# Learned estimates of DFT results for real and hypothetical materials (not calculations)

Formula & Space group & Method & Vibrational free energy (600 K) [meV/atom] \\
\hline
HgThTe2 & Fm-3m & ML-r2SCAN+rVV10 & -283 \\
MgZr2TiCuSi2O12 & P-1 & ML-r²SCAN & -16 \\
fergusonite-type NdTaO4 & - & ML-r²SCAN & -56 \\
Mg3SrCa2Te6 & C2/m & ML-r2SCAN+rVV10 & -203 \\